* Ga3 Mn3 Ru10 S12 (space group Pmc2_1): ML-r2SCAN meta-GGA resistivity–mean free path product along the best axis 31.8 ×10⁻¹⁶ Ω m²
* NiRu3Al4 (space group P4/mmm): ML-r2SCAN meta-GGA resistivity–mean free path product along the best axis 8.2 ×10⁻¹⁶ Ω m²
* Ir4 Ni1 Sc5 (space group P4/mmm): ML-r2SCAN meta-GGA resistivity–mean free path product along the best axis 15.9 ×10⁻¹⁶ Ω m²
* SrGe (space group Cmcm): ML-r2SCAN meta-GGA resistivity–mean free path product along the best axis 25.4 ×10⁻¹⁶ Ω m²
* O5 Ti3 (space group P-1): ML-r2SCAN meta-GGA resistivity–mean free path product along the best axis 46.1 ×10⁻¹⁶ Ω m²
* Ir1 Sc1 Zn1 (space group Cmcm): ML-r2SCAN meta-GGA resistivity–mean free path product along the best axis 11.6 ×10⁻¹⁶ Ω m²
* Pd1 Rh2 Sn4 Ti1 (space group P-3m1): ML-r2SCAN meta-GGA resistivity–mean free path product along the best axis 13.4 ×10⁻¹⁶ Ω m²
* Co1 Cu3 Sc4 (space group P4/mmm): ML-r2SCAN meta-GGA resistivity–mean free path product along the best axis 10.0 ×10⁻¹⁶ Ω m²
* La3Au3Sn (space group C2/m): ML-r2SCAN meta-GGA resistivity–mean free path product along the best axis 19.8 ×10⁻¹⁶ Ω m²
* Co2 Se4 Zr1 (space group Cm): ML-r2SCAN meta-GGA resistivity–mean free path product along the best axis 155 ×10⁻¹⁶ Ω m²
* Ag12 In1 Mg3 (space group P4/mmm): ML-r2SCAN meta-GGA resistivity–mean free path product along the best axis 10.2 ×10⁻¹⁶ Ω m²
* Ag1 Ni1 Pt1 (space group Imma): ML-r2SCAN meta-GGA resistivity–mean free path product along the best axis 9.4 ×10⁻¹⁶ Ω m²